Surrogate-model predictions

Formula; Theory; Remark; Work of separation [J/m²]
Al3Sc(111) on TaN(10−10) (tungsten carbide structure); estimated r2SCAN+rVV10; this method has passed no lab check, and failed one on pairs that react; 2.08
Fm-3m ZrC(100) on I4/mmm NbGa3(112); estimated r2SCAN+rVV10; -; 2.1
Pm3̄m TmIn₃(110)/P3₁21 BeF₂(101̄1) junction; estimated r2SCAN+rVV10; this method failed a lab check: work of separation; 0.99
Pm3̄m Pd₃Sn(110)/Im3̄m Fe(100) junction; estimated r2SCAN+rVV10; -; 3.54
F-43m BP(100) on F-43m AlSb(100); estimated r2SCAN+rVV10; -; 2.64
P-421c Pd4S(100) on I4/mmm Pt2Si(112); estimated r2SCAN+rVV10; -; 3.4
Fm3̄m Au(110)/I4/m Nb₅Se₄(100) junction; estimated r2SCAN+rVV10; -; 1.39
P6₃/mmc MoTe₂(0001)/P3̄m1 Li₂CeP₂(0001) junction; estimated r2SCAN+rVV10; -; 0.36
Pm3̄m TaIr₃(111)/Fm3̄m BaO(100) junction; estimated r2SCAN+rVV10; this method failed a lab check: work of separation; 1.33
Pm3̄n Nb₃Te(100)/I4/mmm In(110) junction; estimated r2SCAN+rVV10; -; 2.4
Fm3̄m CdF₂(111)/Fm3̄m CaO(100) junction; estimated r2SCAN+rVV10; -; 0.98
P4₂/mnm MoO₂(001)/Fm3̄m RbF(100) junction; estimated r2SCAN+rVV10; this method failed a lab check: work of separation; 0.68
P6/mmm SrPd5(10-10) on I4/mmm NbPd3(001); estimated r2SCAN+rVV10; -; 4.52
Cmcm Pd₃S(001)/Fd3̄m HfMo₂(110) junction; estimated r2SCAN+rVV10; -; 4.74
Fm3̄m PrH₂(110)/P6₃/mcm Hf₅Ge₃(101̄0) junction; estimated r2SCAN+rVV10; -; 2.29
Fd-3m ZnGa2O4(100) on F-43m NbRuSb(100); estimated r2SCAN+rVV10; -; 2.39